Surrogate-model predictions

{"formula": "zinc-blende SiGe", "case": "C_Si substitution next to gallium replacing a silicon atom, an ordered alloy", "xc": "ML-estimated HSE06", "binding energy (positive if they attract) (C_Si(0) + Ga_Si(-1) → C_Si–Ga_Si(-1)) [eV]": 0.09}